ML-DFT (r2SCAN) gives monoclinic InZn₈Ir₂ (C2/m, #12) a volume-specific absorption cross-section σ_abs/V of a small sphere in H₂O (400–700 nm) of 13.8 μm²/μm³.

ML-DFT (r2SCAN) gives Ir2RhCu (I4/mmm) a volume-specific absorption cross-section σ_abs/V of a small sphere in H₂O (400–700 nm) of 7.55 μm²/μm³.

ML-DFT (r2SCAN) predicts that trigonal Ti₁₁SeS₄ (P3m1, #156) has a volume-specific absorption cross-section σ_abs/V of a small sphere in H₂O (400–700 nm) of 13.8 μm²/μm³.

ML-DFT (r2SCAN) gives tetragonal Sr₂CaPt₄Sb₃ (P-4m2, #115) a volume-specific absorption cross-section σ_abs/V of a small sphere in H₂O (400–700 nm) of 20.1 μm²/μm³.

ML-DFT (r2SCAN) predicts that tetragonal MgW₄Ir₅ (P4/mmm, #123) has a volume-specific absorption cross-section σ_abs/V of a small sphere in H₂O (400–700 nm) of 9.3 μm²/μm³.

ML-DFT (r2SCAN) predicts that hexagonal Ti₆AuHf₂ (P-62m, #189) has a volume-specific absorption cross-section σ_abs/V of a small sphere in H₂O (400–700 nm) of 14.0 μm²/μm³.

ML-DFT (r2SCAN) gives Sc2Pt4SnTi (Amm2) a volume-specific absorption cross-section σ_abs/V of a small sphere in H₂O (400–700 nm) of 12.7 μm²/μm³.

ML-DFT (r2SCAN) predicts that trigonal Sr₂Ba (P-3m1, #164) has a volume-specific absorption cross-section σ_abs/V of a small sphere in H₂O (400–700 nm) of 58.2 μm²/μm³.

ML-DFT (r2SCAN) gives tetragonal Sr₃Ta₂Y₇ (I4/mmm, #139) a volume-specific absorption cross-section σ_abs/V of a small sphere in H₂O (400–700 nm) of 24.2 μm²/μm³.

ML-DFT (r2SCAN) predicts that tetragonal SrCa₃Zr₂Ge₂N₂ (P4/mmm, #123) has a volume-specific absorption cross-section σ_abs/V of a small sphere in H₂O (400–700 nm) of 13.5 μm²/μm³.

ML-DFT (r2SCAN) gives tetragonal Cr₄Nb₄Au (I4/mmm, #139) a volume-specific absorption cross-section σ_abs/V of a small sphere in H₂O (400–700 nm) of 9.8 μm²/μm³.

ML-DFT (r2SCAN) gives trigonal V₈Al₂C₃N₃ (P-3m1, #164) a volume-specific absorption cross-section σ_abs/V of a small sphere in H₂O (400–700 nm) of 13.5 μm²/μm³.

ML-DFT (r2SCAN) gives orthorhombic La₄MnSi₃Sn₅ (Imm2, #44) a volume-specific absorption cross-section σ_abs/V of a small sphere in H₂O (400–700 nm) of 13.8 μm²/μm³.

ML-DFT (r2SCAN) predicts that MgCoNiAl (F-43m) has a volume-specific absorption cross-section σ_abs/V of a small sphere in H₂O (400–700 nm) of 22.5 μm²/μm³.

ML-r²SCAN+rVV10 gives Ba2Co2Cu (R-3m) a volume-specific absorption cross-section σ_abs/V of a small sphere in H₂O (400–700 nm) of 20.7 μm²/μm³.

ML-DFT (r2SCAN) predicts that AgZnHf4 (P4/mmm) has a volume-specific absorption cross-section σ_abs/V of a small sphere in H₂O (400–700 nm) of 12.7 μm²/μm³.

ML-DFT (r2SCAN) predicts that cubic CoMg₂S₄ (Fd-3m, #227) has a volume-specific absorption cross-section σ_abs/V of a small sphere in H₂O (400–700 nm) of 13.7 μm²/μm³.

ML-DFT (r2SCAN) predicts that hexagonal Cu₆Sn₂P (P-62m, #189) has a volume-specific absorption cross-section σ_abs/V of a small sphere in H₂O (400–700 nm) of 14.2 μm²/μm³.

ML-DFT (r2SCAN) predicts that trigonal Ti₃Pt₄Al₂ (P-3m1, #164) has a volume-specific absorption cross-section σ_abs/V of a small sphere in H₂O (400–700 nm) of 14.4 μm²/μm³.

ML-DFT (r2SCAN) predicts that tetragonal Mg₄NbAu₅ (P4/mmm, #123) has a volume-specific absorption cross-section σ_abs/V of a small sphere in H₂O (400–700 nm) of 14.7 μm²/μm³.

ML-DFT (r2SCAN) predicts that triclinic GaFeCoIr₄Ru (P-1, #2) has a volume-specific absorption cross-section σ_abs/V of a small sphere in H₂O (400–700 nm) of 8.58 μm²/μm³.

ML-DFT (r2SCAN) predicts that MgRu (P-4m2) has a volume-specific absorption cross-section σ_abs/V of a small sphere in H₂O (400–700 nm) of 10.0 μm²/μm³.

ML-DFT (r2SCAN) gives tetragonal Ti₃WB₄ (P4/nbm, #125) a volume-specific absorption cross-section σ_abs/V of a small sphere in H₂O (400–700 nm) of 12.5 μm²/μm³.

ML-DFT (r2SCAN) gives tetragonal MgPtAuZn (I-4m2, #119) a volume-specific absorption cross-section σ_abs/V of a small sphere in H₂O (400–700 nm) of 22.5 μm²/μm³.